ML-r2SCAN meta-GGA predicts that Hf2CTe in P63/mmc has a 400–700 nm absorption cross section per volume of a sphere in water in the small-particle limit of 17 μm²/μm³. ML-r2SCAN meta-GGA gives ordered Hf0.5Zr0.5Al3 in R3m a magnetic moment of 0.00 μB/atom.